trigonal zirconium titanium oxide (ZrTi2O6) (P-31m, No. 162), (10-12) surface
functional: ML-r2SCAN
surface energy: 1.06 J/m^2

rhombohedral intermetallic PdAu8Al6(0001) surface (R-3, No. 148)
functional: ML-r2SCAN
surface energy: 1.00 J/m^2

tetragonal silver indium telluride (AgIn5Te8) (P-42m, No. 111), (112) surface
functional: ML-r²SCAN+rVV10
surface energy: 0.46 J/m^2

hexagonal intermetallic YFe2Al(11-20) surface (P-6m2, No. 187)
functional: ML-r2SCAN
surface energy: 1.60 J/m^2

monoclinic ZrHgSiO5(111) surface (C2/c, No. 15)
functional: ML-r2SCAN
surface energy: 0.94 J/m^2

TiFe2Si2 (Pbcm), (210) surface
functional: ML-r2SCAN
surface energy: 1.99 J/m^2

trigonal sodium potassium sulfide (NaK3S2) (P-3m1, No. 164), (10-12) surface
functional: ML-r2SCAN
surface energy: 0.29 J/m^2

BeFe2O4 (Pnma), (100) surface
functional: ML-r2SCAN
surface energy: 1.42 J/m^2

cubic barium palladium indium oxide (Ba2PdInO6) (Fm-3m, No. 225), (110) surface
functional: ML-r2SCAN
surface energy: 1.09 J/m^2

monoclinic Ca2SeAs(001) surface (P2_1/m, No. 11)
functional: ML-r2SCAN
surface energy: 0.57 J/m^2

monoclinic LiSiTaO5(001) surface (C2/c, No. 15)
functional: ML-r2SCAN
surface energy: 1.14 J/m^2

SiTi2O6 (P-31m), (2-1-12) surface
functional: ML-r2SCAN
surface energy: 0.89 J/m^2